Estimates, from a fitted model

ML-estimated highest phonon frequency [cm⁻¹]:
cubic Dy1 O2 (No. 225), 644
Hf4 Mg1 N5, 586
B1 F1 O1, 1519
SrH8C4O7 (P-1), 3194
Ge1 Mg1 O6 W1, 911
Au1 Ge2, 217
I1 O7 Sm3, 727
As3 Ge2 Sb1 Zn2, 274
Zn2GeSiN4, 900
Hg0.75Cu0.25GeN2, 841
S10 Sr4 V3, 425
Sn<sub>0.31</sub>Pb<sub>0.69</sub>Se, 47.1
La<sub>1.92</sub>Ir<sub>0.08</sub>MnZnS<sub>6</sub>Pb<sub>0.1</sub>, 384
Mg1.25Be0.75SiO4, 1070
cubic Ag1 Bi1 Cl6 Rb2 (No. 225), 278
P2 Sr1 Zr1, 331
FeGe2O6 (P42/mnm), 811
Lu4 Pd3 Te16, 185
monoclinic Ca2 Cu1 H6 O6 (No. 14), 3545
orthorhombic H<sub>0.5</sub>Cr<sub>0.25</sub>V<sub>0.75</sub>O<sub>2</sub> (No. 43), 1619
Cs4 Ir2 O5, 668
Cs2 Ge2 Pt1, 343
Sr4Tb2Mn2W2O15, 804
I9 P2 Rb3, 281
Br2 O4, 901
Li<sub>2.43</sub>Mn<sub>3</sub>Ni<sub>0.57</sub>O<sub>8</sub>, 663
orthorhombic Mg1 Nd2 O4 (No. 62), 618
F1 Ni3 O5 P1, 1033
Hg1 Si1 Ta1, 389
Gd14 O26 Sr5, 621
Hf<sub>0.49</sub>Zr<sub>0.51</sub>SiO<sub>4</sub>, 1029
trigonal Ag1 K3 O8 Se2 (No. 164), 901